formula, theory, remark, work of separation [J/m²]
hexagonal Ti(10-11) grown on orthorhombic IrGe(101), ML-r2SCAN+rVV10, this method failed a lab check, 4.95
oP10-CrB4(100) grown on cubic Ni3Ge(100), ML-r2SCAN+rVV10, this method failed a lab check, 5.38
"P21/m TaSe3(10-1) on P42/mnm IrO2(110), fit 4", ML-r2SCAN+rVV10, this method failed a lab check, 0.84
tetragonal ZnSiAs2(110) grown on marcasite-type CuSe2(101), ML-r2SCAN+rVV10, this method failed a lab check, 0.84
hexagonal Ru(10-10) grown on orthorhombic Si2CN4(100), ML-r2SCAN+rVV10, this method failed a lab check, 2.04
orthorhombic NiSi(001) grown on hexagonal Dy(0001), ML-r2SCAN+rVV10, this method failed a lab check, 3.71
rock-salt LuN(100) grown on cubic CsF(110), ML-r2SCAN+rVV10, this method failed a lab check, 0.62
"P63mc GaN(10-10) on Pnma Sb2Se3(100), fit 2", ML-r2SCAN+rVV10, this method failed a lab check, 0.57
orthorhombic Nb2B3(010) grown on tetragonal AgInS2(110), ML-r2SCAN+rVV10, this method failed a lab check, 2.68
"P-3m1 MgI2(0001) on I4/mmm Ca4As2O(001), fit 2", ML-r2SCAN+rVV10, this method failed a lab check, 0.28
orthorhombic SrGa2Te4(010) grown on tetragonal ZrO2(100), ML-r2SCAN+rVV10, this method failed a lab check, 0.71
"tetragonal SnO(001) grown on cubic BaF2(111), coincidence cell 3", ML-r2SCAN+rVV10, this method failed a lab check, 0.26